Within ML-r2SCAN+rVV10 with HSE06 band edges, Ag(111) on CaWO4(001) (scheelite structure) is found to have an n-type barrier height of 1.13 eV. AgMg(110)/Y2SiO5(−111) was studied in ML-r2SCAN+rVV10 with HSE06 band edges, where its n-type barrier height equals 2.18 eV. Within ML-r2SCAN+rVV10 with HSE06 band edges, Nb(110) on C(001) (diamond structure) is found to have an n-type barrier height of 4.18 eV. Within ML-r2SCAN+rVV10 with HSE06 band edges, Os(0001)/SrF2(110) is found to have an n-type barrier height of 4.16 eV. Cu3Au(111)/α-silicon nitride-type Si3N4(0001) was studied in ML-r2SCAN+rVV10 with HSE06 band edges, where its n-type barrier height equals 4.08 eV. Within ML-r2SCAN+rVV10 with HSE06 band edges, Zn(0001)/ThO2(110) is found to have an n-type barrier height of 2.75 eV. Within ML-r2SCAN+rVV10 with HSE06 band edges, RuAl(110)/Ta2O5(110) is found to have an n-type barrier height of 1.63 eV. Tl(0001)/Mg-ended KMgF3(001) was studied in ML-r2SCAN+rVV10 with HSE06 band edges, where its n-type barrier height equals 4.08 eV. Within ML-r2SCAN+rVV10 with HSE06 band edges, Cu3Au(111)/Y2SiO5(001) is found to have an n-type barrier height of 3.54 eV. Within ML-r2SCAN+rVV10 with HSE06 band edges, Os(0001) on ZrSiO4(100) (zircon structure) is found to have an n-type barrier height of 2.38 eV. NiAl(110)/rutile-type SiO2(100) was studied in ML-r2SCAN+rVV10 with HSE06 band edges, where its n-type barrier height equals 2.63 eV. Pd(001) on Hf-ended SrHfO3(010) (orthorhombic perovskite structure) was studied in ML-r2SCAN+rVV10 with HSE06 band edges, where its n-type barrier height equals 3.15 eV. Cu(111)/GaPO4(01−12) was studied in ML-r2SCAN+rVV10 with HSE06 band edges, where its n-type barrier height equals 2.51 eV. Ir(001)/HfSiO4(101) was studied in ML-r2SCAN+rVV10 with HSE06 band edges, where its n-type barrier height equals 3.95 eV. Within ML-r2SCAN+rVV10 with HSE06 band edges, CuPd(110)/TiO2-ended BaTiO3(001) is found to have an n-type barrier height of 0.25 eV. Within ML-r2SCAN+rVV10 with HSE06 band edges, Re(0001)/NaTaO3(001) is found to have an n-type barrier height of 0.32 eV.